Estimates, from a fitted model

compound | ML-estimated bandgap [eV]
MnFe3Bi4O12: 2.1
Cs2Ho9NiGa3O20: 4.1
Li0.66Co0.2Ni0.8O2: 0.71
AgCe0.4Bi0.6Te2: 0.31
La2S2O9: 7.6
Sn0.01Ge0.99O2: 4.7
KEr2Ag3Te5: 1.3
NaBiAs2S6: 1.6
TlNaSe2: 1.5
Ag2.09Zn1.06Si0.95Se3.75S0.25: 2.3
AlSb2Se: 0.9
Ta8AlHg3O23: 3.8
ClPSe5Sr6: 2.6
K3Na3ScBr9: 4.4
Cs3PrBr6 [Fm-3m]: 5.2
Ba4Sb3AgO12: 2.9